Task: estimate the ML-r2SCAN and HSE06 result for FeY$_3$O$_6$ (No. 5).
Answer: largest electromechanical coupling k_t² 0.12 %

Task: estimate the ML-r2SCAN meta-GGA result for YHf2SbPt2 (P-3m1).
Answer: VLT (10 nm film) 31.9 %